Approximate values from a learned model.

| formula | space group | system | theory | remark | result |
|---|---|---|---|---|---|
| In3GaP4 | P-43m | V on Ga's site, in the growth that favours it most | ML-r²SCAN with HSE06 band edges | further charges may be stable | formation energy E$_f$ of the defect with charge +1 for a Fermi level at the top of the valence band 1.26 eV |
| Lu$_2$RuGa$_8$ | #123 | - | ML-r2SCAN | - | single-crystal elastic constant C12 40 GPa |
| CaLa$_2$Al$_2$ZrO$_9$ | #148 | - | ML-r2SCAN | - | calculated density 5.78 g/cm³ |
| TaNiCu4Au4 | Cmmm | - | ML-r2SCAN | - | cell volume per atom 14.6 Å^3/atom |
| Sr$_3$PdMnO$_6$ | #167 | - | ML-r2SCAN | - | polaron-renormalized electron effective mass 9.7 m₀ |
| AgPtNi$_4$ | #74 | - | ML-r²SCAN+rVV10 | - | hyperbolic bandwidth 0.000 eV |
| Pt$_4$AuIn$_3$ | #123 | - | ML-r2SCAN | - | largest intraband plasma frequency 7.06 eV |
| SrTi | #129 | - | ML-r2SCAN | - | average interband contribution to Im(ε) in the 800–2500 nm range 30.4 |
| CuFW$_2$O$_8$ | #15 | - | ML-r²SCAN shifted to the HSE06 gap | - | birefringence Δn at long wavelengths 0.66 |
| ScPdAs$_2$ | #129 | - | ML-r2SCAN | - | cell volume per atom 17.9 Å^3/atom |
| CaZrZn$_4$ | #123 | - | ML-r2SCAN | - | density of states at the Fermi energy including spin-orbit interaction 0.403 per eV per atom |
| Nb$_4$O$_5$(201) on BaMoO$_4$(112), coincidence cell 2 | - | - | ML-r²SCAN+rVV10 | - | interface dipole potential step ΔV 0.46 eV |